Estimated by a model fitted to DFT

| formula | space group | case | theory | result |
|---|---|---|---|---|
| HfO2 | Pca21 | vacancy of O next to interstitial Fe | ML-HSE | association energy for neutral defects (> 0 is attractive) 0.92 eV |
| diamond-cubic germanium | Fd-3m | oxygen–manganese defect pair (Oᵢ–Mnᵢ) | estimated HSE | association energy for (Mnᵢ–Oᵢ)⁺¹ from Mnᵢ⁺¹ + Oᵢ⁰ (> 0 is attractive) 0.68 eV |
| quartz (silicon(IV) oxide) | P3₂21 | beryllium–aluminum defect pair (BeSi–AlSi) | estimated HSE | association energy for (Al_Si–Be_Si)⁻³ from Al_Si⁻¹ + Be_Si⁻² (> 0 is attractive) -2.1 eV |
| wurtzite gallium mononitride | P6₃mc | fluorine–copper defect pair (Fᵢ–Cuᵢ) | surrogate HSE | association energy for (Cuᵢ–Fᵢ)⁰ from Cuᵢ⁺¹ + Fᵢ⁻¹ (> 0 is attractive) 0.92 eV |
| ordered Hf₀.₅Zr₀.₅O₂ | Pc | calcium–boron defect pair (CaZr–BHf), ordered alloy phase | ML-estimated HSE | association energy for (B_Hf–Ca_Zr)⁻¹ from B_Hf⁻¹ + Ca_Zr⁰ (> 0 is attractive) 1.52 eV |
| rutile SnO2 | P42/mnm | Cu on Sn's site next to N on O's site | ML-HSE | association energy for (Cu_Sn–N_O)⁻² from Cu_Sn⁻² + N_O⁰ (> 0 is attractive) 0.6 eV |
| argutite (germanium oxide) | - | carbon–aluminum defect pair (CO–AlGe) | ML-estimated HSE | association energy for E_F = E_v + E_g/2 (> 0 is attractive) 0.82 eV |
| cubic scandium(III) oxide | Ia-3 | tellurium–aluminum defect pair (TeO–AlSc) | ML-estimated HSE | association energy for (Al_Sc–Te_O)⁻² from Al_Sc⁰ + Te_O⁻² (> 0 is attractive) 1.29 eV |
| β-Si3N4 | P63/m | Sn on Si's site next to Sn on Si's site | ML-predicted HSE | association energy for (Sn_Si–Sn_Si)⁻² from Sn_Si⁻² + Sn_Si⁰ (> 0 is attractive) 0.15 eV |
| zinc-blende Si₀.₅Ge₀.₅ | - | strontium–tin defect pair (SrSi–SnGe), ordered alloy phase | surrogate HSE | association energy for p-type limit, E_F = E_v (> 0 is attractive) 0.29 eV |
| zinc-blende gallium monoarsenide | - | gallium–titanium defect pair (Gaᵢ–Ti_Ga) | ML-estimated HSE | association energy for (Ti_Ga–Gaᵢ)⁺³ from Ti_Ga⁺¹ + Gaᵢ⁺² (> 0 is attractive) 0.19 eV |
| θ-aluminium oxide | C2/m | tellurium–silicon defect pair (TeO–SiAl) | ML-predicted HSE | association energy for n-type limit, E_F = E_c (> 0 is attractive) 1.21 eV |
| cubic indium monophosphide | F-43m | fluorine–sulfur defect pair (Fᵢ–S_P) | ML-predicted HSE | association energy for (S_P–Fᵢ)⁰ from S_P⁺¹ + Fᵢ⁻¹ (> 0 is attractive) 0.49 eV |
| 3C-SiC | F-43m | Cl on C's site next to interstitial Cu | ML-predicted HSE | association energy for (Cl_C–Cuᵢ)⁺⁴ from Cl_C⁺³ + Cuᵢ⁺¹ (> 0 is attractive) -1.13 eV |
| ZnTe | F-43m | Li on Zn's site next to interstitial H | ML-predicted HSE | association energy for (Li_Zn–Hᵢ)⁻² from Li_Zn⁻¹ + Hᵢ⁻¹ (> 0 is attractive) -0.29 eV |
| monoclinic zirconium oxide | P2₁/c | titanium–boron defect pair (TiZr–BZr) | surrogate HSE | association energy for neutral defects (> 0 is attractive) 0.31 eV |